Properties predicted by machine learning (not calculations):

| compound | space group | system | theory | remark | result |
|---|---|---|---|---|---|
| PtO2(010) (Pnnm)/BaTiO3(100) (P4mm) | - | - | ML-r2SCAN+rVV10 | this method failed a lab check | work of interfacial separation 1.73 J/m^2 |
| MnSi/c-BN(110) metal-semiconductor junction | - | - | ML-r2SCAN with HSE06 band edges | this method failed a lab check | φBn 2.91 eV |
| monoclinic ZnBe3Mo4N8(010) | Pm | from the bulk band edges | ML-HSE06 | - | ionization potential (IP) 4.15 eV |
| AgVTeO6 | Cc | O migration by the vacancy mechanism, charge: -2, path: the easiest | ML-HSE06 on a learned potential's paths | - | diffusion barrier 0.65 eV |
| LaPaN2Te | I4mm | - | ML-HSE06 | - | predicted VBM–CBM gap 2.02 eV |
| Si3N4(10-10) (P31c)/Ga4GeO8(20-1) (C2/m) | - | - | ML-r2SCAN+rVV10 | this method failed a lab check | work of interfacial separation 1.56 J/m^2 |
| rock salt-type NaCl(001) covered by Ni(111) | - | - | ML-r2SCAN+rVV10 | this method failed a lab check | work of separation (WoS) 0.47 J/m^2 |
| VB2/ZnO(10-10) metal-semiconductor junction | - | - | ML-r2SCAN with HSE06 band edges | this method failed a lab check | φBn -0.08 eV |
| In4SiS4 | I-4 | - | ML-HSEsol | - | total (electronic + ionic) dielectric constant 18.6 |
| Pd(111) on B-ended HfB2(0001) (aluminium diboride structure) | - | - | ML-r2SCAN+rVV10 | this method failed a lab check | work of separation (WoS) 4.65 J/m^2 |
| Ti5V2N8 | C2/m | (31-2) surface | ML-r2SCAN | - | electron work function 3.29 eV |
| CdS0.25Se0.0625Te0.6875/Hg0.5Mg0.5S0.25Te0.75 interface on a (110) CdTe substrate | - | - | ML-HSE06 + spin-orbit coupling | this method failed a lab check | CBO (second layer relative to the first layer) -0.09 eV |